Output of a DFT surrogate for possibly hypothetical materials (not simulated directly):

* ordered Ti$_{0.1}$Zr$_{0.9}$O$_{2}$ in P-3m1, temperature: 300: ML-DFT (r2SCAN) mean κ$_{lat}$ at 300 K with no phonon–isotope scattering (r2SCAN phonon BTE) 4 W/m·K
* Mn in P4$_{1}$32, dilute Co dopant: ML-DFT (r2SCAN) solution energy referenced to the solute's elemental chemical potential -0.2 eV